Surrogate-model predictions

| compound | functional | remark | result |
|---|---|---|---|
| molybdenum monocarbide (11-20) (P-6m2) deposited on lanthanum gallate (001) (Pnma) | ML-r2SCAN+rVV10 | this method failed a lab check: work of separation | separation work 1.63 J/m^2 |
| YZn(111) (Pm-3m) deposited on platinum diselenide (0001) (P-3m1) | ML-r2SCAN+rVV10 | - | separation work 2.41 J/m^2 |
| K(110) on PbF2(111) (fluorite structure) | ML-r2SCAN+rVV10 | this method failed a lab check: a work of adhesion's change between two substrates | ideal work of separation (W_sep) 0.59 J/m^2 |
| AgScO2(01-12) (R-3m) deposited on tin dioxide (110) (P42/mnm) | ML-r2SCAN+rVV10 | - | separation work 1.87 J/m^2 |
| zinc chromite (100) (Fd-3m) deposited on potassium niobate (100) (Amm2) | ML-r2SCAN+rVV10 | - | separation work 1.33 J/m^2 |
| scandium trialuminide (111) (Pm-3m) deposited on gold(I) bromide (001) (P42/ncm) | ML-r2SCAN+rVV10 | this method failed a lab check: work of separation | separation work 0.54 J/m^2 |
| titanium diboride (0001) (P6/mmm) deposited on ZrNi3(10-11) (P63/mmc) | ML-r2SCAN+rVV10 | - | separation work 5.61 J/m^2 |
| P-6m2 NbN(10-12) on P63/mmc Ru(10-11) | ML-r2SCAN+rVV10 | - | separation work 4.89 J/m^2 |
| iron rhodium (110) (Pm-3m) deposited on copper aluminum disulfide (110) (I-42d) | ML-r2SCAN+rVV10 | this method failed a lab check: work of separation | separation work 1.76 J/m^2 |
| titanium aluminum carbide 312 (0001) (P63/mmc) deposited on silver iodide (111)A (F-43m) | ML-r2SCAN+rVV10 | this method failed a lab check: work of separation | separation work 1.99 J/m^2 |
| aluminum(111) (Fm-3m) deposited on Pd3B(001) (Pnma) | ML-r2SCAN+rVV10 | - | separation work 3.41 J/m^2 |
| thorium monoselenide (100) (Fm-3m) deposited on indium monoselenide (0001) (P63/mmc) | ML-r2SCAN+rVV10 | this method failed a lab check: work of separation | separation work 0.46 J/m^2 |
| titanium carbide (100) (Fm-3m) deposited on TiRe(100) (Pm-3m) | ML-r2SCAN+rVV10 | - | separation work 6.48 J/m^2 |
| zirconium(0001) (P63/mmc) deposited on sodium bifluoride (01-12) (R-3m) | ML-r2SCAN+rVV10 | this method failed a lab check: work of separation | separation work 0.78 J/m^2 |
| molybdenum trioxide (100) (Pnma) deposited on NaMgAs(101) (P4/nmm) | ML-r2SCAN+rVV10 | - | separation work 0.96 J/m^2 |
| P4/mmm NbRu(110) on Im-3m V(110) | ML-r2SCAN+rVV10 | - | separation work 5.53 J/m^2 |
| niobium nitride (10-12) (P-6m2) deposited on YbIn(100) (Pm-3m) | ML-r2SCAN+rVV10 | - | separation work 2.94 J/m^2 |
| titanium aluminide (101)/B-terminated ditantalum boride (001) interface | ML-r2SCAN+rVV10 | this method has passed no lab check, and failed one on pairs that react | ideal work of separation (W_sep) 4.39 J/m^2 |
| iridium(100) (Fm-3m) deposited on SrNbO3(010) (Pnma) | ML-r2SCAN+rVV10 | - | separation work 3.34 J/m^2 |
| dititanium nitride (210) (P42/mnm) deposited on aluminum(111) (Fm-3m) | ML-r2SCAN+rVV10 | - | separation work 2.9 J/m^2 |
| barium germanate (001) (P212121) deposited on palladium disulfide (001) (Pbca) | ML-r2SCAN+rVV10 | - | separation work 0.39 J/m^2 |
| Pm-3m LuMg(110) on Pm-3m ZrRu(100) | ML-r2SCAN+rVV10 | - | separation work 4.51 J/m^2 |
| tantalum diboride (10-11) (P6/mmm) deposited on indium vanadate (010) (Cmcm) | ML-r2SCAN+rVV10 | this method failed a lab check: work of separation | separation work 1.05 J/m^2 |
| AuSn(10-10) (P63/mmc) deposited on lanthanum monosulfide (100) (Fm-3m) | ML-r2SCAN+rVV10 | - | separation work 1.36 J/m^2 |
| RbErS2(0001) (R-3m) deposited on cesium tellurium bromide (111) (Fm-3m) | ML-r2SCAN+rVV10 | - | separation work 0.35 J/m^2 |
| Pnnm Ti2Se(010) on Pm-3m LaMg(110) | ML-r2SCAN+rVV10 | - | separation work 2.06 J/m^2 |
| lanthanum(111)/cobalt disilicide (110) interface | ML-r2SCAN+rVV10 | this method has passed no lab check, and failed one on pairs that react | ideal work of separation (W_sep) 3.12 J/m^2 |
| P63/mmc V2AlC(0001) on Cmc21 Ag5SbS4(110) | ML-r2SCAN+rVV10 | this method failed a lab check: work of separation | separation work 3.22 J/m^2 |
| zirconium diboride (10-11) (P6/mmm) deposited on pentatitanium trisilicide (10-11) (P63/mcm) | ML-r2SCAN+rVV10 | - | separation work 3.61 J/m^2 |
| calcium(001)/dimolybdenum nitride (001) interface | ML-r2SCAN+rVV10 | this method has passed no lab check, and failed one on pairs that react | ideal work of separation (W_sep) 1.76 J/m^2 |
| Ca3PN(100) (Pm-3m) deposited on germanium(100) (Fd-3m) | ML-r2SCAN+rVV10 | - | separation work 1.87 J/m^2 |
| tantalum monoboride (001) (Cmcm) deposited on gadolinium vanadate (100) (I41/amd) | ML-r2SCAN+rVV10 | this method failed a lab check: work of separation | separation work 1.83 J/m^2 |